These calculated values have been blurred a little, so none is exact.

The approximate HSE transition level above valence band (0/-2) for B on Ge's site next to B on Si's site in zinc-blende SiGe (F-43m, an ordered alloy) (remark: at or just beyond a band edge in HSE06) is about -0.26 eV.
For LaZn4 on top of GaN(10-10) (remark: this method failed its lab check), we find the approximate r2SCAN with HSE06 band edges hole barrier to be 2.04 eV.
The migration barrier (in all three dimensions) obtained with approximate HSE for interstitial Zr (Zr_i) diffusion in rhombohedral lanthanum aluminate (2+ charge state, unpaired electrons: 2) (remark: In HSE06 the form with 0 unpaired electrons is 0.20 eV lower, and its own barrier is 2.22 eV) is 1.74 eV.
The table lists the approximate r²SCAN migration barrier (within the (0 0 1) plane) for interstitial Zn (Zn_i) diffusion in hexagonal lanthanum oxide (2+ charge state) (remark: The lowest form's or the saddle's largest moves, in the smaller cell and then in HSE06, add up to over 0.8 Å, so HSE06's value is less sure) as 0.60 eV.
As for monolayer PtSTe stacked on monolayer WTe2, the electron barrier from the lower sheet into the upper with approximate r2SCAN+rVV10 with HSE06 band edges comes out at about -0.59 eV.
Result for Si migration by the interstitial mechanism in GeO2 (P3121, α-quartz, charge 0) (remark: r2SCAN's barrier changed by +0.45 eV from the smaller supercell to the larger, so it may not be converged in the cell's size; In r2SCAN a form with the displaced host atom further from the guest, or the host further rearranged, lies up to 0.1 eV below the lowest compact form; At the highest saddle the closed shell isn't the lowest electronic state), approximate HSE level, migration barrier (in all three dimensions): 3.71 eV.
The table lists the approximate r²SCAN segregation energy per defect for Cu Σ5(310) GB + C_i (site 1) + C_i (site 2) as -0.54 eV.
What does approximate r²SCAN give for the segregation energy (from the interior of Si0.5Ge0.5) of Zn_Ge or Zn_Si at the Si0.5Ge0.5/Ge(001) heterointerface (0.78 x 10^14 cm^-2) (remark: the alloy is an ordered stand-in)? about -0.3 eV.
The approximate r²SCAN segregation energy (from the interior of GaAs) for substitutional Te on the As site at the Al0.25Ga0.75As/GaAs(001) interface (1.56 x 10^14 cm^-2) is -0.03 eV.
For Se for Si in plane 2 (site 1, with 4 Si as neighbours) at a contact of amorphous Ti0.50Si0.50 on Si, sample 1, the shift of the electron barrier expected from approximate r2SCAN (VASP, relaxed) is -0.20 eV.
